# Machine-learning estimates

junction between NaSbO$_{3}$ and Ba$_{0.5}$Sr$_{0.5}$TiO$_{3}$ (substrate: CaZrO$_{3}$(001)) / an ML model of a dielectric-dependent hybrid + SOC (remark: this method failed a lab check) / VBO (NaSbO$_{3}$ − Ba$_{0.5}$Sr$_{0.5}$TiO$_{3}$): -0.9 eV
junction between SrSnO$_{3}$ and CaSnO$_{3}$ (substrate: BaSn$_{0.5}$Ti$_{0.5}$O$_{3}$(001)) / an ML model of a dielectric-dependent hybrid + SOC (remark: this method failed a lab check) / VBO (SrSnO$_{3}$ − CaSnO$_{3}$): 0.0 eV
β-Al0.25Ga1.75O3/β-Al0.75In0.5Ga0.75O3 on β-Al0.5Ga1.5O3(010) / an ML model of a dielectric-dependent hybrid + SOC (remark: this method failed a lab check) / VBO (β-Al$_{0.25}$Ga$_{1.75}$O$_{3}$ − β-Al$_{0.75}$In$_{0.5}$Ga$_{0.75}$O$_{3}$): -0.1 eV
Sr0.5Pb0.5SnO3/SrSnO3 on SrTiO3(001) / an ML model of a dielectric-dependent hybrid + SOC (remark: this method failed a lab check) / VBO (Sr$_{0.5}$Pb$_{0.5}$SnO$_{3}$ − SrSnO$_{3}$): 1.4 eV
Ba0.5Sr0.5ZrO3/SrGeO3 on YInO3(001) / an ML model of a dielectric-dependent hybrid + SOC (remark: this method failed a lab check) / VBO (Ba$_{0.5}$Sr$_{0.5}$ZrO$_{3}$ − SrGeO$_{3}$): -0.6 eV
junction between YScO$_{3}$ and KTa$_{0.5}$Nb$_{0.5}$O$_{3}$ (substrate: LaAl$_{0.5}$Sc$_{0.5}$O$_{3}$(001)) / an ML model of a dielectric-dependent hybrid + SOC (remark: this method failed a lab check) / VBO (YScO$_{3}$ − KTa$_{0.5}$Nb$_{0.5}$O$_{3}$): 0.0 eV
junction between Ba$_{0.5}$Pb$_{0.5}$TiO$_{3}$ and SrHf$_{0.25}$Sn$_{0.75}$O$_{3}$ (substrate: KTaO$_{3}$(001)) / an ML model of a dielectric-dependent hybrid + SOC (remark: this method failed a lab check) / VBO (Ba$_{0.5}$Pb$_{0.5}$TiO$_{3}$ − SrHf$_{0.25}$Sn$_{0.75}$O$_{3}$): 1.5 eV
junction between Ba$_{0.5}$Ca$_{0.5}$Zr$_{0.75}$Ge$_{0.25}$O$_{3}$ and AgTaO$_{3}$ (substrate: NdGaO$_{3}$(001)) / an ML model of a dielectric-dependent hybrid + SOC (remark: this method failed a lab check) / VBO (Ba$_{0.5}$Ca$_{0.5}$Zr$_{0.75}$Ge$_{0.25}$O$_{3}$ − AgTaO$_{3}$): -1.0 eV
junction between PbHfO$_{3}$ and KTaO$_{3}$ (substrate: SrHf$_{0.25}$Ti$_{0.75}$O$_{3}$(001)) / an ML model of a dielectric-dependent hybrid + SOC (remark: this method failed a lab check) / VBO (PbHfO$_{3}$ − KTaO$_{3}$): 1.0 eV
junction between β-Al$_{0.75}$In$_{0.25}$GaO$_{3}$ and β-(Al$_{0.75}$Ga$_{0.25}$)$_{2}$O$_{3}$ (substrate: β-Al$_{0.75}$Ga$_{1.25}$O$_{3}$($\bar{2}$01)) / an ML model of a dielectric-dependent hybrid + SOC (remark: this method failed a lab check) / VBO (β-Al$_{0.75}$In$_{0.25}$GaO$_{3}$ − β-Al$_{1.5}$Ga$_{0.5}$O$_{3}$): 0.5 eV
junction between PbTiO$_{3}$ and CaHf$_{0.75}$Sn$_{0.25}$O$_{3}$ (substrate: Sr$_{0.5}$Ca$_{0.5}$HfO$_{3}$(001)) / an ML model of a dielectric-dependent hybrid + SOC (remark: this method failed a lab check) / VBO (PbTiO$_{3}$ − CaHf$_{0.75}$Sn$_{0.25}$O$_{3}$): 1.6 eV
PbZrO3/BaSn0.25Ti0.75O3 on BaGeO3(001) / an ML model of a dielectric-dependent hybrid + SOC (remark: this method failed a lab check) / VBO (PbZrO$_{3}$ − BaSn$_{0.25}$Ti$_{0.75}$O$_{3}$): 1.0 eV